Estimates from a network trained on simulations

Q: What does ML-DFT-r2SCAN give for Pt3Zr on amorphous ZrO2 with 7 O/nm² between them (remark: a learned potential made the glass; this method failed a lab check)?
A: The effective work function (EWF) is 5.1 eV.

Task: estimate the ML-DFT-r2SCAN result for CuScSnSe3 (space group P2_1/m).
Answer: CBM effective mass 0.7 m₀